Neither calculated nor measured, every value below is a machine-learned model's estimate of what the named method would find. Some random noise has been added.

Property: work of separation; system: Cu(111) in contact with Ni$_2$Si(210) across an interface containing S at 0.45 monolayer coverage (remark: not checked against measurements); ML-estimated r2SCAN meta-GGA value: 1.27 J/m².
For substitutional Mg at an interface site in the Zr$_5$Te$_4$ (relaxed from COD 8101423)/Si(100) stack (remark: an idealized interface), ML-estimated r2SCAN meta-GGA gives the minimum segregation energy (interface minus semiconductor interior, at the most favourable site) as -2.7 eV.
Method: ML-estimated r2SCAN+rVV10; property: relaxed work of adhesion; structure: the interface between Ir(001) and ZrSiO$_4$(100) containing Ti at an areal density of 9.3 nm^-2 (remark: this method failed a lab check: a work of adhesion's change between two substrates); value: 2.1 J/m².
The association energy for neutral defects (> 0 is attractive) for a Sc–Te defect pair (Sc_i–Te_P) in gallium monophosphide (GaP), according to ML-estimated HSE06 hybrid DFT, is 0.23 eV.
With exchange and correlation described by ML-estimated r2SCAN meta-GGA, the minimum segregation energy (interface minus semiconductor interior, at the most favourable site) for an extra Zr atom between lattice sites in the interfacial region of ScIr$_2$/SiGe(110) (remark: an idealized interface) is -2.1 eV.
Note that the ML-estimated HSE06 hybrid DFT binding energy of the complex (positive = bound) for neutral defects for a chlorine–zirconium defect pair (Cl_{Ge}–Zr_{i}) in α-Ge is 2.5 eV.
The ML-estimated HSE06 hybrid DFT value of the complex binding energy for neutral defects (isolated defects minus complex) for the Zr_Si–Mn_i complex in zinc-blende SiGe (alloy in an ordered configuration) is about 0.62 eV.
In the case of Ni(111) on tetragonal zirconia-structured ZrO$_2$(001) with 12.9 Ti atoms per square nanometre where the two meet (remark: this method failed a lab check: a work of adhesion's change between two substrates), the interfacial work of separation from ML-estimated r2SCAN+rVV10 is 2.9 J/m².
Going by ML-estimated r2SCAN meta-GGA, the dopant segregation energy for interstitial vanadium at the Rh/Ge(110) interface (remark: an idealized interface) should be about -3.4 eV.
The ML-estimated HSE06 hybrid DFT number for the interstitial detachment energy (cost of moving the added interstitial far from the cluster, all species neutral) of the Co interstitial trapped by a complex of one vacancy and two Te on adjoining lattice sites in diamond-cubic Ge (Fd-3m) is about 2.66 eV.
What does ML-estimated HSE06 hybrid DFT give for the E_bind (isolated defects minus complex) for neutral pair from neutral constituents of interstitial Ag next to interstitial Na in wurtzite AlN (P63mc)? about 2.1 eV.
Checked the ML-estimated r2SCAN+rVV10 relaxed work of separation (cost per unit area of detaching the film, with the impurity on the more favourable face) for the AgMg(110)/MoB(112) interface after the addition of H at a coverage of 0.40 ML (remark: this method has passed no lab check, and failed one on pairs that react) and got about 2.1 J/m².
Checked the ML-estimated r2SCAN meta-GGA interfacial dopant segregation energy for one Ga atom in place of a host Si atom at the interface of CoSi on Si(111) (remark: an idealized interface) and got about -1.35 eV.
The ML-estimated r2SCAN meta-GGA number for the best-site segregation energy of Co at an interstitial site at the junction of YGa$_6$ and SiGe(110) (remark: an idealized interface) is about -2.2 eV.
For the Nb(110)/V$_2$C(111) boundary decorated with 1.2e15 Mn atoms per square centimetre (remark: this method has passed no lab check, and failed one on pairs that react), the film-substrate work of separation (including relaxation, with the impurity remaining on the surface where it is more stable) expected from ML-estimated r2SCAN+rVV10 is about 5.17 J/m².
Q: What is the ML-estimated r2SCAN meta-GGA segregation energy (dopant energy at the best interface site minus that inside the semiconductor) for C at an interstitial site at the junction of AgZn and Si(111) (remark: an idealized interface)? A: about -2.2 eV.
The ML-estimated HSE06 hybrid DFT result for the cluster binding energy (isolated neutral vacancy and dopants minus the neutral cluster) of a complex of one vacancy and two Sb and two In on adjoining lattice sites in diamond-cubic Ge (Fd-3m) is 4.60 eV.
